Surrogate-model predictions

compound	symmetry	case	theory	remark	result
bixbyite Sc2O3	-	Cd_Sc substitution next to a fluorine interstitial	estimated HSE06	shallow levels aren't counted	location of ε(0/-2) above the valence band edge 1.64 eV
α-Al2O3	-	Cl_O substitution paired with substitutional Se on the O sublattice	ML-HSE06	shallow levels aren't counted	thermodynamic +2/+1 level above the valence band 1.61 eV
2H-MoS2	-	Si_S substitution paired with strontium replacing a molybdenum atom	surrogate HSE06	shallow levels aren't counted	thermodynamic +1/0 level above the valence band 0.34 eV
HfZrO4	Pc	first-neighbour pair formed by O at an interstitial site and interstitial Fe, an ordered alloy	surrogate HSE06	shallow levels aren't counted	energy of the +1/0 transition above the valence band top 2.16 eV